Estimated by a model fitted to DFT

According to ML-r²SCAN+rVV10, cubic ZrOS (110) with a trigonal Co2AlSi2 (11-20) overlayer (remark: this method failed a lab check: work of separation) has an ideal work of separation (W_sep) of 1.37 J/m2.
According to ML-r²SCAN+rVV10, enargite-type Cu3PSe4 (010) with a hexagonal MoSe2 (0001) overlayer has an ideal work of separation (W_sep) of 0.26 J/m2.
At the ML-r²SCAN+rVV10 level, orthorhombic Pd3S (001) with a monoclinic Pd7Se2 (001) overlayer shows an ideal work of separation (W_sep) of 2.33 J/m2.
According to ML-r²SCAN+rVV10, R-3m Bi3Se4(0001) on Imm2 Cu2SnTe3(101) has an ideal work of separation (W_sep) of 0.46 J/m2.
At the ML-r²SCAN+rVV10 level, Pm-3m TbMg(111) on P4/mbm Nb3Si2(110) shows an ideal work of separation (W_sep) of 2.98 J/m2.
At the ML-r²SCAN+rVV10 level, γ-AgI (110) with an AlB2-type YbSi2 (10-11) overlayer (remark: this method failed a lab check: work of separation) shows an ideal work of separation (W_sep) of 0.73 J/m2.
At the ML-r²SCAN+rVV10 level, rhombohedral La4Ti3O12 (0001) with a cubic LaRh2 (111) overlayer (remark: this method failed a lab check: work of separation) shows an ideal work of separation (W_sep) of 1.93 J/m2.
According to ML-r²SCAN+rVV10, rhombohedral Ca2Pt3O8 (0001) with a fcc Ni (111) overlayer (remark: this method failed a lab check: work of separation) has an ideal work of separation (W_sep) of 0.71 J/m2.
According to ML-r²SCAN+rVV10, P-6m2 ZrTe(10-11) on P-3m1 Ta2C(01-11) has an ideal work of separation (W_sep) of 2.69 J/m2.
At the ML-r²SCAN+rVV10 level, Pnma GeSe(100) on Cmcm BaCu4S3(011) shows an ideal work of separation (W_sep) of 0.58 J/m2.
At the ML-r²SCAN+rVV10 level, β-Ba2TiO4 (010) with a zircon-type CaCrO4 (110) overlayer shows an ideal work of separation (W_sep) of 0.99 J/m2.
At the ML-r²SCAN+rVV10 level, tetragonal CaO2 (001) with a rock-salt TbTe (100) overlayer (remark: this method failed a lab check: work of separation) shows an ideal work of separation (W_sep) of 2.63 J/m2.